A fitted model's guesses

We ran ML-r2SCAN on amorphous Al-doped WO3 (10 cation % Al) (remark: a learned potential made the glass) and found that its static dielectric constant ε0 is 10. When TaOF3 [Cc, monoclinic] is calculated with ML-r2SCAN, the low-frequency dielectric constant is 13.